ML estimates for materials that may not exist

With ML-r2SCAN, we obtain for the Cr3Ir/amorphous Al2O3 interface, with 4.5 O/nm² at the interface (remark: a learned potential made the glass; this method failed a lab check) a Φ_m,eff of 4.9 eV.